the TiAl(101)–M′-fergusonite-type YTaO4(010) interface was studied in ML-r²SCAN+rVV10 with HSE06 band edges, where its Schottky barrier to the conduction band equals 1.0 eV.
Within ML-r²SCAN+rVV10 with HSE06 band edges, the TiN(001)–olivine-type Mg2SiO4(100) interface is found to have a Schottky barrier to the conduction band of 2.1 eV.
Within ML-r²SCAN+rVV10 with HSE06 band edges, the In(101)–β-NaFeO2-type LiGaO2(100) interface is found to have a Schottky barrier to the conduction band of 1.5 eV.
Within ML-r²SCAN+rVV10 with HSE06 band edges, Fe(110) on KCl(001) (rock salt structure) is found to have a Schottky barrier to the conduction band of 2.3 eV.
Within ML-r²SCAN+rVV10 with HSE06 band edges, Cu3Au(111) on HfSiO4(101) (zircon structure) is found to have a Schottky barrier to the conduction band of 3.9 eV.
Within ML-r²SCAN+rVV10 with HSE06 band edges, Ba(110) on YTaO4(−111) (M′-fergusonite structure) is found to have a Schottky barrier to the conduction band of 0.7 eV.
Within ML-r²SCAN+rVV10 with HSE06 band edges, the W(110)–ilmenite-type MgTiO3(0001) interface is found to have a Schottky barrier to the conduction band of 0.6 eV.
Within ML-r²SCAN+rVV10 with HSE06 band edges, Pt(001) on PbF2(111) (fluorite structure) is found to have a Schottky barrier to the conduction band of 3.2 eV.
Within ML-r²SCAN+rVV10 with HSE06 band edges, the Tl(0001)–K2NiF4-type Sr2TiO4(001) interface is found to have a Schottky barrier to the conduction band of 0.9 eV.
Within ML-r²SCAN+rVV10 with HSE06 band edges, the V(110)–Sr-terminated orthorhombic perovskite-type SrSnO3(010) interface is found to have a Schottky barrier to the conduction band of -0.2 eV.
Within ML-r²SCAN+rVV10 with HSE06 band edges, the Sb(0001)–bixbyite-type Sc2O3(110) interface is found to have a Schottky barrier to the conduction band of 3.2 eV.
the Zn(0001)–In2O3(11−20) (corundum type) interface was studied in ML-r²SCAN+rVV10 with HSE06 band edges, where its Schottky barrier to the conduction band equals -0.6 eV.
Within ML-r²SCAN+rVV10 with HSE06 band edges, the Pd(001)–wolframite-type InTaO4(010) interface is found to have a Schottky barrier to the conduction band of 2.3 eV.
Rh(001) on Al2O3(0001) (corundum structure) was studied in ML-r²SCAN+rVV10 with HSE06 band edges, where its Schottky barrier to the conduction band equals 5.4 eV.
the Ir(001)–ilmenite-type ZnTiO3(0001) interface was studied in ML-r²SCAN+rVV10 with HSE06 band edges, where its Schottky barrier to the conduction band equals 2.3 eV.
the Ta(110)–Ti-terminated tetragonal perovskite-type PbTiO3(100) interface was studied in ML-r²SCAN+rVV10 with HSE06 band edges, where its Schottky barrier to the conduction band equals 0.3 eV.
Within ML-r²SCAN+rVV10 with HSE06 band edges, the Cu(111)–valentinite-type Sb2O3(100) interface is found to have a Schottky barrier to the conduction band of 1.1 eV.
Ga(010) on MoO3(100) (molybdite structure) was studied in ML-r²SCAN+rVV10 with HSE06 band edges, where its Schottky barrier to the conduction band equals 0.3 eV.
the CuPd(110)–lithiophosphate-type Li3PO4(110) interface was studied in ML-r²SCAN+rVV10 with HSE06 band edges, where its Schottky barrier to the conduction band equals 5.0 eV.
Within ML-r²SCAN+rVV10 with HSE06 band edges, the Fe(110)–Ga2O3(100) (β-gallia type) interface is found to have a Schottky barrier to the conduction band of 0.3 eV.
Within ML-r²SCAN+rVV10 with HSE06 band edges, the Ce(001)–antifluorite-type Li2O(111) interface is found to have a Schottky barrier to the conduction band of 3.1 eV.
Within ML-r²SCAN+rVV10 with HSE06 band edges, the NiAl(110)–rutile-type ZnF2(110) interface is found to have a Schottky barrier to the conduction band of 1.2 eV.
the TiN(001)–fluorite-type SrF2(111) interface was studied in ML-r²SCAN+rVV10 with HSE06 band edges, where its Schottky barrier to the conduction band equals 1.8 eV.
Ir(001) on Al2SiO5(001) (andalusite structure) was studied in ML-r²SCAN+rVV10 with HSE06 band edges, where its Schottky barrier to the conduction band equals 4.1 eV.